Surrogate-model predictions

According to surrogate r2SCAN, Y_C–V_C pair in TiC (rock-salt) has a migration energy of 5.07 eV.
At the ML-r2SCAN level, Ag_i in charge state +1 in GaN [P63mc] (wurtzite) shows a hopping barrier for long-range diffusion of 0.8 eV.
According to ML-estimated r2SCAN, interstitial Ag in charge state +2 in hexagonal La2O3 has a diffusion barrier of 1.11 eV.
According to estimated r2SCAN, the N interstitial [-1] in In2O3 (bixbyite) has a diffusion barrier of 1.84 eV.
At the ML-predicted r2SCAN level, the +3 state of La in interstitial configuration in bulk hexagonal BN shows a migration energy of 0.8 eV.
At the ML-predicted r2SCAN level, Re_Ge with a neighbouring V_Ge, q = 0 in Ge [Fd-3m] (diamond-cubic) shows a hopping barrier for long-range diffusion of 1.46 eV.
According to surrogate r2SCAN, Fe(i)^+2 in GaAs [F-43m] (zinc-blende) has a kinetic barrier to long-range diffusion of 0.56 eV.
According to ML-predicted r2SCAN, Al-site F with an adjacent Al vacancy in fcc Al has a rate-limiting migration barrier of 0.76 eV.